Estimates, from a fitted model

// Co0.54Ir0.46O2 (P42/mnm): ML-estimated lattice constant a is 4.61 Å

Working with Rb2Mo3TeO12 [P63]? Remember its ML-estimated lattice constant is 6.62 ångströms.